Approximate values: calculated results with some random noise added.

As for the Ge0.3125Si0.6875/Si0.875Ge0.0625Sn0.0625 interface grown on Si0.90625Ge0.09375(001), the ΔE_c (Si0.875Ge0.0625Sn0.0625 relative to Si0.6875Ge0.3125) with approximate HSE06 + SOC comes out at about 0.09 eV.
For the NaSbO3/BiGa0.25Al0.75O3 interface grown on BiAl0.75Ga0.25O3(001) (remark: this method failed a lab check: barrier for electrons), the ΔE_c (BiAl0.75Ga0.25O3 relative to NaSbO3) at the approximate dielectric-dependent hybrid + SOC level of theory is about 0.7 eV.
If approximate HSE06 + SOC is used for GaAs0.9375P0.0625/Al0.1875Ga0.8125As on GaAs(001), the resulting ΔE_c (Al0.1875Ga0.8125As relative to GaAs0.9375P0.0625) is 0.0 eV.
[approximate HSE06 + SOC] The ΔE_c (AlAs0.3125P0.375Sb0.3125 relative to Al0.5625Ga0.4375P0.8125Sb0.1875) for the Al0.5625Ga0.4375P0.8125Sb0.1875/AlAs0.3125P0.375Sb0.3125 interface grown on GaAs(001) is about -0.1 eV.
System: the β-Ga2O3/β-AlGaO3 interface grown on β-Al0.25Ga1.75O3(−201); functional: approximate dielectric-dependent hybrid + SOC; ΔE_c (β-AlGaO3 relative to β-Ga2O3): 0.79 eV.
The predicted ΔE_c (In0.8125Ga0.1875As0.25P0.75 relative to In0.9375Al0.0625P) for the Al0.0625In0.9375P/In0.8125Ga0.1875As0.25P0.75 interface grown on InP(001), using approximate HSE06 + SOC, is -0.20 eV.
For the MgSe/CdS interface grown on InP(110), the approximate HSE06 + SOC ΔE_c (CdS relative to MgSe) is -1.45 eV.
We report the approximate HSE06 + SOC ΔE_c (In0.5Al0.5As relative to Al0.8125Ga0.1875As0.625Sb0.375) for Al0.8125Ga0.1875As0.625Sb0.375/In0.5Al0.5As on InP(001) as -0.50 eV.
Checked the approximate HSE06 + SOC ΔE_c (AlAs relative to Al0.3125Ga0.6875As) for the Ga0.6875Al0.3125As/AlAs interface grown on GaAs(110) and got about -0.13 eV.
Q: What is the approximate HSE06 + SOC ΔE_c (Al0.9375Ga0.0625As0.5P0.5 relative to In0.375Ga0.625P) for the Ga0.625In0.375P/Al0.9375Ga0.0625As0.5P0.5 interface grown on GaAs(001)? A: about -0.21 eV.
This section concerns the Hg0.0625Zn0.375Cd0.5625S0.1875Se0.8125/Hg0.5Cd0.5S0.6875Se0.3125 interface grown on InP(001), whose ΔE_c (Hg0.5Cd0.5S0.6875Se0.3125 relative to Hg0.0625Zn0.375Cd0.5625S0.1875Se0.8125) in approximate HSE06 + SOC is about -0.61 eV.
The approximate HSE06 + SOC data give the ΔE_c (CdS relative to Cd0.1875Mg0.8125Se) for the Mg0.8125Cd0.1875Se/CdS interface grown on InP(001) as -0.72 eV.
In this work, the ΔE_c (Si0.875Sn0.125 relative to Si0.5625Ge0.4375) for Si0.5625Ge0.4375/Si0.875Sn0.125 on Si0.5Ge0.5(001) at the approximate HSE06 + SOC level is about -0.1 eV.
With exchange and correlation described by approximate dielectric-dependent hybrid + SOC, the ΔE_c (β-Al1.25In0.25Ga0.5O3 relative to β-Al0.25Ga1.75O3) for β-Al0.25Ga1.75O3/β-Al1.25In0.25Ga0.5O3 on β-Al0.25Ga1.75O3(010) is about 0.53 eV.
Applied to Al0.5625Ga0.4375As0.75P0.25/In0.1875Al0.125Ga0.6875P on GaAs(110), approximate HSE06 + SOC gives the ΔE_c (In0.1875Al0.125Ga0.6875P relative to Al0.5625Ga0.4375As0.75P0.25) as 0.26 eV.
As for the InP0.625As0.375/InP interface grown on InP(001), the ΔE_c (InP relative to InAs0.375P0.625) with approximate HSE06 + SOC comes out at about 0.31 eV.
In the approximate HSE06 + SOC description of the Ga0.75In0.25As/In0.5Al0.1875Ga0.3125P interface grown on GaAs(001), the ΔE_c (In0.5Al0.1875Ga0.3125P relative to In0.25Ga0.75As) is about 0.40 eV.
